Estimates from a network trained on simulations for materials that may not exist.

formula, symmetry, case, method, remark, result
amorphous Ca26B61H13 (ρ = 2.975 g/cm³), -, -, ML-r2SCAN meta-GGA, a learned potential made the glass, static dielectric constant 14.6
RhFe3Ga4, Pm, (012) surface, ML-r2SCAN meta-GGA, -, surface energy per unit area 1.39 J/m^2
Ge2PbTe3, No. 11, -, ML-r2SCAN+rVV10, -, average electron effective mass 0.234 mₑ
AgCuYGaTe4, I-4, -, ML-r2SCAN+rVV10, -, mean κ_lat at 300 K with no phonon–isotope scattering (r2SCAN phonon BTE) 0.86 W m-1 K-1